material=Ge0.54Si0.46O2, property=ML-estimated elastic constant C12, value=16.3 GPa